Estimates for ideal, clean interfaces

## γ-Sr₂GeSe₄(010) on top of tetragonal CuAlS₂(110)
ML-predicted r2SCAN+rVV10 results
work of separation: 0.8 J/m²

## rhombohedral ScBO₃(101̄1) on top of tetragonal K₂PtCl₄(201)
ML-predicted r2SCAN+rVV10 results
work of separation: 0.5 J/m²

## TiSi₂(001) [Cmcm] on top of m-LaVO₄(001)
ML-predicted r2SCAN+rVV10 results
remark: this method failed a lab check: work of separation
work of separation: 0.9 J/m²

## tetragonal CuAu(001) on top of orthorhombic AuSn₄(010)
ML-predicted r2SCAN+rVV10 results
work of separation: 2.3 J/m²

## orthorhombic PtGe₂(110) on top of P-Ti₃AlC(100)
ML-predicted r2SCAN+rVV10 results
work of separation: 2.6 J/m²

## CsCl-type HoRh(110) on top of cubic Laves phase MgCu₂(111)
ML-predicted r2SCAN+rVV10 results
work of separation: 2.9 J/m²

## rhombohedral KLaS₂(0001) on top of cubic CdSe(111)A
ML-predicted r2SCAN+rVV10 results
work of separation: 0.5 J/m²

## B2 TlCl(100) on top of anti-K2NiF4-type Ca₄Bi₂O(001)
ML-predicted r2SCAN+rVV10 results
work of separation: 0.4 J/m²